Formula	Symmetry	System	Functional	Remark	Result
Cd$_{2}$BiSbO$_{6}$	C2/m	Sn on the Bi site, in the growth limit that most favours this defect	ML-r2SCAN with HSE06 band edges	further charges may be stable	defect formation energy at mid-gap 1.0 eV
La$_{4}$In$_{9}$Ga$_{3}$C$_{12}$	P1	-	ML-r²SCAN	-	conduction-band effective mass 0.4 m_0